# A fitted model's guesses for materials that may not exist (not first-principles results)

Calculations on a film of In3Ti on a-ZrO2 with ML-r2SCAN (remark: a learned potential made the glass; this method failed a lab check) yield an effective work function of 3.93 eV.
With ML-r2SCAN, we obtain for a film of OsAl on a-HfO2 (remark: a learned potential made the glass; this method failed a lab check) an effective work function of 3.78 eV.
Calculations on crystalline Ni3Ag on amorphous ZrO2 with 2 O/nm² between them with ML-r2SCAN (remark: a learned potential made the glass; this method failed a lab check) yield an effective work function of 4.75 eV.
With ML-r2SCAN, we obtain for a film of crystalline V3Pt on a-HfO2 (remark: a learned potential made the glass; this method failed a lab check) an effective work function of 4.00 eV.
Calculations on a film of HfBa on a-HfO2 with ML-r2SCAN (remark: a learned potential made the glass; this method failed a lab check) yield an effective work function of 3.27 eV.
With ML-r2SCAN, we obtain for a film of crystalline VWC2 on a-Al2O3, interfacial oxygen 4.5 nm⁻² (remark: a learned potential made the glass; this method failed a lab check) an effective work function of 4.33 eV.
With ML-r2SCAN, we obtain for a film of Cd3Ni on a-Al2O3 (remark: a learned potential made the glass; this method failed a lab check) an effective work function of 3.83 eV.
Calculations on a film of crystalline AlW on a-Al2O3, interfacial oxygen 2 nm⁻² with ML-r2SCAN (remark: a learned potential made the glass; this method failed a lab check) yield an effective work function of 4.02 eV.
With ML-r2SCAN, we obtain for a film of Y3Ru on a-Al2O3 (remark: a learned potential made the glass; this method failed a lab check) an effective work function of 3.36 eV.
Calculations on a film of GeNi on a-HfSiO4 with ML-r2SCAN (remark: a learned potential made the glass; this method failed a lab check) yield an effective work function of 4.62 eV.
With ML-r2SCAN, we obtain for a film of crystalline HfTlN2 on a-Al2O3, interfacial oxygen 4.5 nm⁻² (remark: a learned potential made the glass; this method failed a lab check) an effective work function of 4.72 eV.
Calculations on a film of SnNb on a-HfO2 with ML-r2SCAN (remark: a learned potential made the glass; this method failed a lab check) yield an effective work function of 4.32 eV.
With ML-r2SCAN, we obtain for a film of crystalline Mo on a-HfSiO4, interfacial oxygen 4.5 nm⁻² (remark: a learned potential made the glass; this method failed a lab check) an effective work function of 4.54 eV.
With ML-r2SCAN, we obtain for a film of crystalline TiC on a-ZrO2 (remark: a learned potential made the glass; this method failed a lab check) an effective work function of 4.74 eV.
Calculations on a film of Hf3Mg on a-Al2O3 with ML-r2SCAN (remark: a learned potential made the glass; this method failed a lab check) yield an effective work function of 3.46 eV.
With ML-r2SCAN, we obtain for a film of LaTc on a-ZrO2, interfacial oxygen 2 nm⁻² (remark: a learned potential made the glass; this method failed a lab check) an effective work function of 3.46 eV.
Calculations on a film of TaNi on a-ZrO2 with ML-r2SCAN (remark: a learned potential made the glass; this method failed a lab check) yield an effective work function of 4.01 eV.
Calculations on a film of Zr3Sn on a-Al2O3 with ML-r2SCAN (remark: a learned potential made the glass; this method failed a lab check) yield an effective work function of 3.76 eV.
Calculations on a film of PbSr on a-Al2O3, interfacial oxygen 4.5 nm⁻² with ML-r2SCAN (remark: a learned potential made the glass; this method failed a lab check) yield an effective work function of 3.77 eV.
Calculations on a film of Sb3Ta on a-HfO2 with ML-r2SCAN (remark: a learned potential made the glass; this method failed a lab check) yield an effective work function of 4.60 eV.
Calculations on a film of Ca3Cr on a-Al2O3 with ML-r2SCAN (remark: a learned potential made the glass; this method failed a lab check) yield an effective work function of 3.32 eV.
With ML-r2SCAN, we obtain for a film of largely disordered Au3Pb on a-Al2O3, interfacial oxygen 4.5 nm⁻² (remark: a learned potential made the glass; this method failed a lab check) an effective work function of 5.66 eV.
With ML-r2SCAN, we obtain for a film of crystalline TaN on a-ZrO2 (remark: a learned potential made the glass; this method failed a lab check) an effective work function of 4.34 eV.
With ML-r2SCAN, we obtain for a film of crystalline Nb3TaC4 on a-HfO2 (remark: a learned potential made the glass; this method failed a lab check) an effective work function of 4.05 eV.